non-crystalline Te0.91Ba0.09O0.839N0.714 / ML-r2SCAN with HSE06's shift (remark: a learned potential made the glass; this method failed a lab check) / predicted Tauc bandgap Eg 2.5 eV
BaGa2GeTe6 (P1, no. 1) / ML-r2SCANh / static dielectric constant 15
CoSe (cobalt monoselenide) (P213, no. 198) / ML-r2SCAN, quasi-harmonic to first order / αV/3 at 300 K (r2SCAN) 12 10⁻⁶/K
Mg5Zr3Tl9SbPd5 (R3m, no. 160), pair of Pd_Sb and Sb_Pd antisite defects, charge: 0 / ML-DFT (r2SCAN) / E_f (close antisite pair) 1.2 eV
Ba6Ag6Sn2PPd (P1, no. 1), (103) surface / ML-DFT (r2SCAN) / surface energy γ 0.6 J m⁻²
strontium aluminum tin nitride SrAl2SnN4 (R3, no. 146) / ML-hybrid DFT (HSE06) / predicted band gap 3.0 eV
amorphous SiO2/HfO2 with an oxide layer of 50% Ta and 50% Sc / ML-DFT (r2SCAN) (remark: a learned potential made the glass; this method failed a lab check; the HfO2 is largely crystalline) / Vt shift -0.10 V
copper mercury indium sulfide CuHg2InS4 (Pmn21, no. 31), H_{i} center / ML-r2SCAN with HSE06 band edges (remark: further charges may be stable) / (+/0) charge transition level above the VBM 0.7 eV
AgIn(HPO4)2 (P21/c, no. 14) / ML-hybrid DFT (HSE06) / predicted band gap 4.4 eV
Hf2Te(001) deposited on Mg2Si(110), fit 2 / ML-r2SCAN+rVV10 (remark: this method failed a lab check) / W_sep 1.0 J m⁻²
BaRhO2 (Cmcm), (111) surface / ML-BEEF-vdW, on RPBE's structures / BEEF-vdW hydrogen adsorption energy E_ads -0.6 eV
junction between SrGe0.75Zr0.25O3 and LaScO3 on KTaO3(001) / an ML model of a dielectric-dependent hybrid+SOC (remark: this method failed a lab check) / valence band step from LaScO3 to SrZr0.25Ge0.75O3 0.0 eV
Ca2Zr4Sn5Pd22Au (P-4m2, no. 115) / ML-DFT (r2SCAN) / intraband plasma frequency 3.0 eV
Gd3Ni5P3Os4 (P63/mmc, no. 194) / ML-DFT (r2SCAN) / K0 194 GPa
Nb(110) on Co-ended CoSi(111) (FeSi structure) / ML-r2SCAN+rVV10 (remark: this method failed a lab check) / W_sep 4.4 J m⁻²
Re(0001)/Li3PO4(010) / ML-r2SCAN+rVV10 with HSE06 band edges / n-type SBH 4.1 eV
yttrium cobalt tin oxide Y2CoSnO6 (P21/c, no. 14) / ML-r2SCAN+U (remark: without LO-TO splitting) / highest phonon wavenumber at q = 0 (without LO–TO splitting) 649 cm^-1
1L WSi2N4/Co(10-10) / ML-r2SCAN+rVV10 with HSE06 band edges (remark: this method failed a lab check) / n-type SBH 0.5 eV
Ba5Al2Si3O14 (C2/c) / ML-DFT (r2SCAN) (remark: without LO-TO splitting) / highest phonon wavenumber at q = 0 (without LO–TO splitting) 1022 cm^-1
ordered Cd0.125Zn1.875SiSe5 (P1, no. 1) / ML-DFT (r2SCAN) / modulus of rigidity 18 GPa
Ac4As3S (I4/mmm, no. 139), (001) surface / ML-DFT (r2SCAN) / surface energy γ 0.6 J m⁻²
hafnium gold nitride Hf10Au10N2 (Imm2, no. 44) / ML-hybrid DFT (HSE06) / predicted band gap 0.0 eV
MoB(001)/Ca4Bi2O(001) / ML-r2SCAN+rVV10 with HSE06 band edges (remark: this method failed a lab check) / n-type SBH 0.6 eV
Ba3Na2HfTa2H22 (R-3, no. 148) / ML-hybrid DFT (HSE06) / predicted band gap 3.6 eV
a-W67B17Ta16 / ML-DFT (r2SCAN) (remark: a learned potential made the glass; the modulus is about 15% above a fully relaxed glass's) / tensile modulus 244 GPa
ordered CdTe0.8Se0.2 (P21, no. 4) / ML-GW (G0W0 from r2SCAN) / predicted band gap 1.7 eV
non-crystalline Ge11Te80Se9 / ML-r2SCAN with HSE06's shift (remark: a learned potential made the glass; this method failed a lab check) / predicted Tauc bandgap Eg 0.6 eV
Sc5Si3 on a Si(110) substrate, with interfacial Au / ML-r2SCAN with HSE06 band edges (remark: this method failed a lab check) / n-type SBH 0.3 eV
ZrTe2(0001)/NaScO2(0001) / ML-r2SCAN+rVV10 with HSE06 band edges (remark: this method failed a lab check) / n-type SBH 4.8 eV
Th3SiC (Cmcm, no. 63) / ML-DFT (r2SCAN) / electron-phonon resistivity at 300 K 72 μΩ cm
radium zinc oxide RaZnO2 (I41/amd, no. 141), (100) surface / ML-DFT (r2SCAN) / VBM depth below vacuum 3.7 eV
amorphous Zr80Hf12Si8 oxide / ML-r2SCAN+rVV10 (remark: a learned potential made the glass) / per-atom formation energy -3.6 eV per atom